Calculated results with some random noise added

Within approximate HSE06, a defect pair of carbon replacing oxygen and sulfur replacing oxygen (C$_\text{O}$–S$_\text{O}$) in baddeleyite-type hafnium dioxide (remark: the host may rearrange around C_O–S_O(+8); C_O–S_O(+8) may not be converged; the host may rearrange around C_O(+6); C_O(+6) may not be converged; a level of C_O–S_O may be missing) is found to have a binding energy (positive if they attract) (C_O(+6) + S_O(+2) → C_O–S_O(+8)) of -1.19 eV. Within approximate HSE06, a defect pair of gallium replacing aluminum and gallium replacing aluminum (Ga$_\text{Al}$–Ga$_\text{Al}$) in α-aluminium oxide is found to have a binding energy (positive if they attract) (Fermi level at the valence band's top) of -0.19 eV. A defect pair of carbon replacing nitrogen and a boron vacancy (C$_\text{N}$–V$_\text{B}$) in c-boron nitride was studied in approximate HSE06 (remark: C_N–v_B(-3) may not be converged; C_N–v_B can rearrange into a lower defect), where its transition level above valence band (-2/-3) equals 4.45 eV. Within approximate HSE06, C on O's site next to C on O's site in beta-Ga2O3 (C2/m) is found to have a transition level above valence band (+2/+1) of 2.88 eV. Ga on Si's site next to Mg on Si's site in 4H-SiC (P63mc) was studied in approximate HSE06, where its transition level above valence band (0/-1) equals 0.35 eV. Within approximate r²SCAN, Co$_\text{i}$ migration in ordered zincblende Si$_{0.5}$Ge$_{0.5}$ (q=0, unpaired electrons: 1) (remark: The lowest form's or the saddle's largest moves, in the smaller cell and then in HSE06, add up to over 0.8 Å, so HSE06's value is less sure; In HSE06 the form with 3 unpaired electrons is 0.11 eV lower, and its own barrier is 0.89 eV) is found to have a migration barrier (in all three dimensions) of 0.46 eV. A defect pair of aluminum replacing zirconium and lanthanum replacing hafnium (Al$_\text{Zr}$–La$_\text{Hf}$) in monoclinic ordered Hf$_{0.5}$Zr$_{0.5}$O$_2$ (Pc) (an ordered alloy) was studied in approximate HSE06 (remark: the host may rearrange around Al_Zr–La_Hf(0)), where its binding energy (positive if they attract) (between neutral defects) equals 1.72 eV. Al on Zr's site next to Al on Zr's site in monoclinic ZrO2 (P21/c) was studied in approximate HSE06, where its binding energy (positive if they attract) (Al_Zr(-1) + Al_Zr(-1) → Al_Zr–Al_Zr(-2)) equals -0.34 eV. Within approximate r²SCAN, diffusion of the Re$_\text{Ir}$-V$_\text{Ir}$ complex in fcc iridium is found to have a migration barrier (in all three dimensions) of 3.32 eV. Within approximate HSE06, a defect pair of aluminum replacing scandium and a scandium vacancy (Al$_\text{Sc}$–V$_\text{Sc}$) in cubic scandium(III) oxide (remark: the host may rearrange around Al_Sc–v_Sc(+1)) is found to have a transition level above valence band (+1/0) of 0.59 eV. Ge$_\text{i}$ migration in diamond-cubic carbon (q=+2) was studied in approximate r²SCAN, where its migration barrier (in all three dimensions) equals 5.11 eV. Within approximate HSE06, an arsenic–boron divacancy (V$_\text{As}$–V$_\text{B}$) in c-boron monoarsenide (remark: v_As–v_B can rearrange into a lower defect; v_As(+1) can rearrange into a lower defect) is found to have a binding energy (positive if they attract) (v_As(+1) + v_B(0) → v_As–v_B(+1)) of 2.22 eV. A defect pair of fluorine replacing oxygen and germanium replacing lanthanum (F$_\text{O}$–Ge$_\text{La}$) in A-lanthanum(III) oxide was studied in approximate HSE06, where its binding energy (positive if they attract) (Fermi level at the conduction band's bottom) equals 1.71 eV. Within approximate r²SCAN, Mn$_\text{i}$ migration in zincblende gallium(III) antimonide (q=+1, unpaired electrons: 4) is found to have a migration barrier (in all three dimensions) of 0.5 eV. Within approximate r²SCAN, Cu migration by the interstitial mechanism in WS2 (P63/mmc) (bulk 2H, charge +1) is found to have a migration barrier (within the (0 0 1) plane) of 0.89 eV. A defect pair of magnesium replacing titanium and sodium replacing strontium (Mg$_\text{Ti}$–Na$_\text{Sr}$) in tetragonal strontium titanium oxide was studied in approximate HSE06 (remark: sensitive to the host's soft mode; the perfect host can distort, which the reference lacks), where its binding energy (positive if they attract) (Mg_Ti(-2) + Na_Sr(-1) → Mg_Ti–Na_Sr(-3)) equals -0.34 eV.